Rough figures, taken from calculations and perturbed at random

| Formula | Space group | Case | Method | Remark | Result |
|---|---|---|---|---|---|
| 4H-SiC | - | substitutional As on the Si site as a nearest neighbour of Si at a site normally held by C | approximate HSE06 | As_Si–Si_C(+1) can rearrange into a lower defect; As_Si–Si_C can rearrange into a lower defect | binding energy of the neutral pair 0.74 eV |
| monoclinic HfO2 | P21/c | Ta on Hf's site next to interstitial H | approximate HSE06 | - | pair binding energy (Ta_Hf(-1) + H_i(-1) → Ta_Hf–H_i(-2)) -0.05 eV |